Calculated results with some random noise added

o-HfO2 (Pca21), Y on the Hf sublattice adjacent to the Ta-on-Hf substitution | approximate HSE06 (remark: some electrons of Ta_Hf–Y_Hf(-3) may be the host's own) | binding energy of the -3 complex: 0.34 eV